Properties predicted by machine learning for possibly hypothetical materials (not first-principles results):

ML-r2SCAN+rVV10 predicts that amorphous germanium boron oxynitride (Ge0.51B0.49O0.914N0.56) (remark: a learned potential made the glass) has a formation energy of -1.46 eV atom⁻¹.
ML-r2SCAN+rVV10 with HSE06 band edges gives N on Te's site in Ga2TeS2 [Cc] (remark: further charges may be stable) a (-/0) charge transition level above the VBM of 0.25 eV.